{"compound": "tetragonal Zr3Ge(100)/cubic BaSnO3(110) stack", "method": "ML-r²SCAN+rVV10 with HSE06 band edges", "remark": "this method failed a lab check", "electron injection barrier [eV]": -0.79}
{"compound": "monoclinic Pd5B2(100)/rhombohedral AgScO2(01-12) stack", "method": "ML-r²SCAN+rVV10 with HSE06 band edges", "remark": "this method failed a lab check", "electron injection barrier [eV]": 1.39}